ML-DFT (r2SCAN) predicts that a cubic intermetallic Fe₃Sc(2 2 1) slab (Pm3̄m, cubic) has a WF of 3.59 eV.

ML-DFT (r2SCAN) gives Ba12Hf3IrO20 (P1) an electronic contribution to the dielectric constant of 4.24.

ML-DFT (r2SCAN) gives a tetragonal Ba₇Cl₂F₁₂(0 0 1) slab (I4/mmm, tetragonal) an IP of 7.67 eV.

ML-DD-RSH-CAM with spin-orbit coupling predicts that Li2Sr6Mg3ZrSe12 (C2/m) has an estimated band-gap energy of 2.66 eV.

ML-r2SCAN+rVV10 with HSE06 band edges predicts that the As (011̄2)/GaTe monolayer junction (remark: this method failed a lab check) has an n-SBH of 0.82 eV.

ML-DFT (r2SCAN) predicts that orthorhombic Li₃PaO₄ (lithium protactinium oxide) (P2₁2₁2, orthorhombic) has a static k value of 17.0.

ML-DFT (r2SCAN) gives a (1 0 1̄) slab of monoclinic Ba₂Na₆HgS₆ (barium sodium mercury sulfide) (P2₁/c, monoclinic) a specific surface energy of 0.40 J/m^2.

ML-DFT (r2SCAN) predicts that a neutral oxygen vacancy in rhombohedral CaHg₃Nb₄O₁₄ (calcium mercury niobium oxide) (R3̄m, rhombohedral) (oxygen-rich environment) has an E_f of 1.70 eV.

ML-r2SCAN+rVV10 gives monolayer WSi2N4 on PtTe an unrelaxed work of adhesion of 0.30 J/m^2.

ML-r2SCAN+rVV10 predicts that monolayer SnS2 on Ga(010) has an unrelaxed work of adhesion of 5.67 J/m^2.

ML-DFT (r2SCAN) predicts that melt-quenched amorphous Ti-Te-O (cation ratio Ti:Te = 58:42) (remark: a learned potential made the glass) has a static relative permittivity of 25.4.

ML-DFT (r2SCAN) predicts that Sr5AgO6 (P21) (remark: without LO-TO splitting) has a maximum zone-center phonon frequency (no LO-TO splitting) of 463 cm⁻¹.

ML-DFT-PBEsol gives cubic Mg₆BAu₂N (Pm3̄m, cubic) a ρ(300 K) of 18.2 uOhm cm.

ML-DFT (r2SCAN) predicts that monoclinic In₃Ge (indium germanide) (Cm, monoclinic) (remark: without LO-TO splitting) has a maximum zone-center phonon frequency (no LO-TO splitting) of 175 cm⁻¹.

ML-r2SCAN+rVV10 with HSE06 band edges predicts that a niobium dopant on a thorium site in tetragonal ThNBr (P4/nmm, tetragonal) (remark: further charges may be stable) has a (0/+1) donor level above the valence band of 1.80 eV.

ML-DFT (r2SCAN) predicts that LaZn on InGaAs2(001) has a specific interfacial energy of -1.96 J/m^2.

ML-DFT (r2SCAN) predicts that monoclinic intermetallic Ti₃ZnIn (C2/m, monoclinic) has a bulk modulus K of 105 GPa.

ML-DFT (r2SCAN) predicts that the (001) surface of Si8BC6N (P21/m) (from the bulk band edges) has an IP of 5.06 eV.

ML-r2SCAN+rVV10 with HSE06 band edges gives SrBiO₃ (011) on top of Ca₂ZnN₂ (001), coincidence cell 2 a valence band offset of SrBiO₃ with respect to Ca₂ZnN₂ of -0.63 eV.

ML-DFT (r2SCAN) predicts that cubic Fe₅CoGe₂ (iron cobalt germanide) (Pn3̄m, cubic) has an estimated band-gap energy of 0.00 eV.

ML-r2SCAN+rVV10 predicts that HoMg (100)/TiIr₃ (100) (remark: this method failed a lab check) has a work of separation W_sep of 4.89 J/m^2.

ML-DFT (r2SCAN) predicts that rhombohedral Cs₂SrMnSiO₆ (R3m, rhombohedral) has a static k value of 10.1.

ML-DFT (r2SCAN) gives C in Mo at 400 K a GB segregation free energy of -2.27 eV.

ML-DFT (r2SCAN) predicts that melt-quenched amorphous GaSb₃Se₆ (remark: a learned potential made the glass) has a static relative permittivity of 24.6.

ML-DFT (r2SCAN) predicts that the interface between crystalline MoTiN₂ and HfO₂ (remark: a learned potential made the glass) has an unrelaxed W_sep of 1.99 J/m^2.

ML-DFT (r2SCAN) predicts that the (201) surface of Na3O(N3) (P4/mbm) has a specific surface energy of 0.36 J/m^2.

ML-r2SCAN+rVV10 with HSE06 band edges predicts that KF (100) on top of t-HfO₂ (001), coincidence cell 2 has a valence band offset of KF with respect to HfO₂ of -0.21 eV.

ML-DFT (r2SCAN) predicts that a (0 1 0) slab of triclinic Co₉Bi₈Sb₂ (cobalt bismuth antimonide) (P1̄, triclinic) has a WF of 4.15 eV.

ML-DFT (r2SCAN) predicts that rhombohedral intermetallic Sc₄PtZnGa₂ (R3̄m, rhombohedral) has an estimated band-gap energy of 0.00 eV.

ML-DFT (r2SCAN) predicts that a neutral oxygen vacancy in orthorhombic PdGe₂O₆ (Pmn2₁, orthorhombic) (oxygen-rich environment) has an E_f of 2.36 eV.

ML-DFT (r2SCAN) gives an orthorhombic MgZnSiS₄(0 1 0) slab (Pnma, orthorhombic) a specific surface energy of 0.49 J/m^2.

ML-r2SCAN with HSE06 band edges gives antisite cesium on the vanadium sublattice in orthorhombic Cs₂AgVSe₂S₂ (Fdd2, orthorhombic) (remark: further charges may be stable) a (−1/0) acceptor level above the valence band of 1.00 eV.